Estimates for ideal, clean interfaces

Task: estimate the ML-r2SCAN+rVV10 result for a monoclinic TaTe2 (20-1)/cubic ScAl3 (111) junction.
Answer: work of separation (WoS) 0.84 J/m²

Task: estimate the ML-r2SCAN+rVV10 result for an orthorhombic Sc2Te3 (001)/cubic CdTe (110) junction.
Answer: work of separation (WoS) 0.33 J/m²

Task: estimate the ML-r2SCAN+rVV10 result for a pyrite-type PdSb2 (100)/tetragonal CaO2 (001) junction (remark: this method failed a lab check: work of separation).
Answer: work of separation (WoS) 1.14 J/m²

Task: estimate the ML-r2SCAN+rVV10 result for I4/mmm SnF4(001) on Fm-3m SrO(100).
Answer: work of separation (WoS) 0.43 J/m²

Q: What does ML-r2SCAN+rVV10 give for a body-centered tetragonal In (101)/cubic BaO (100) junction (remark: this method failed a lab check: work of separation)?
A: The work of separation (WoS) is 0.69 J/m².

Q: What does ML-r2SCAN+rVV10 give for Fm-3m MgO(100) on Fm-3m LiBr(100)?
A: The work of separation (WoS) is 0.35 J/m².

Task: estimate the ML-r2SCAN+rVV10 result for an orthorhombic CoB (210)/fcc Pt (100) junction.
Answer: work of separation (WoS) 4.51 J/m²

Task: estimate the ML-r2SCAN+rVV10 result for P63/mmc Sm(0001) on Fm-3m KCl(110) (remark: this method failed a lab check: work of separation).
Answer: work of separation (WoS) 0.42 J/m²

Q: What does ML-r2SCAN+rVV10 give for a cubic SrZrO3 (110)/tetragonal CdSnAs2 (110) junction?
A: The work of separation (WoS) is 1.22 J/m².

Q: What does ML-r2SCAN+rVV10 give for a hexagonal FeSn (0001)/rhombohedral Al2O3 (0001) junction (remark: this method failed a lab check: work of separation)?
A: The work of separation (WoS) is 1.67 J/m².

Q: What does ML-r2SCAN+rVV10 give for a hexagonal La (0001)/orthorhombic TiSi (210) junction?
A: The work of separation (WoS) is 2.34 J/m².

Task: estimate the ML-r2SCAN+rVV10 result for a cubic CsPbBr3 (110)/cubic PbS (100) junction.
Answer: work of separation (WoS) 0.22 J/m²

Task: estimate the ML-r2SCAN+rVV10 result for a hexagonal Hf (10-10)/cubic TiC (100) junction.
Answer: work of separation (WoS) 3.71 J/m²

Task: estimate the ML-r2SCAN+rVV10 result for Ti(0001) on Mo-ended Mo3Si(110) (A15 structure) (remark: this method has passed no lab check, and failed one on pairs that react).
Answer: interfacial cleavage energy 5.19 J/m²

Task: estimate the ML-r2SCAN+rVV10 result for a bcc Ta (110)/cubic TiPtGe (110) junction (remark: this method failed a lab check: work of separation).
Answer: work of separation (WoS) 4.24 J/m²

Q: What does ML-r2SCAN+rVV10 give for a tetragonal W5Si3 (100)/CrB-type TaB (010) junction?
A: The work of separation (WoS) is 3.52 J/m².